Estimated by a model fitted to DFT

* wurtzite GaN, Cu<sub>i</sub>-Y<sub>Ga</sub> complex: estimated HSE06 (remark: shallow levels aren't counted) (1−/1+) defect level above the top of the valence band 3.07 eV
* 3C-SiC, S<sub>C</sub>-Ca<sub>C</sub> complex: surrogate HSE06 (remark: shallow levels aren't counted) (1+/2+) defect level above the top of the valence band 0.9 eV
* monoclinic ZrO2 (P21/c), P on Zr's site next to interstitial O: ML-estimated HSE06 (remark: shallow levels aren't counted) (1−/1+) defect level above the top of the valence band 2.1 eV
* cubic InP (F-43m), Zn<sub>In</sub>-Si<sub>P</sub> complex: ML-estimated HSE06 (remark: shallow levels aren't counted) (1−/0) defect level above the top of the valence band 0.13 eV
* wurtzite AlN (P63mc), Li on Al's site next to Sn on Al's site: ML-estimated HSE06 (remark: shallow levels aren't counted) (0/1+) defect level above the top of the valence band 0.67 eV
* α-Al<sub>2</sub>O<sub>3</sub>, Mn<sub>i</sub>-Ca<sub>Al</sub> complex: estimated HSE06 (remark: shallow levels aren't counted) (1+/2+) defect level above the top of the valence band 2.24 eV
* diamond-cubic Ge, Cl<sub>Ge</sub>-C<sub>Ge</sub> complex: ML-predicted HSE06 (remark: shallow levels aren't counted) (1+/2+) defect level above the top of the valence band 0.11 eV
* zinc-blende GaAs (F-43m), Ga<sub>As</sub>-C<sub>As</sub> complex: ML-predicted HSE06 (remark: shallow levels aren't counted) (2−/1−) defect level above the top of the valence band 0.78 eV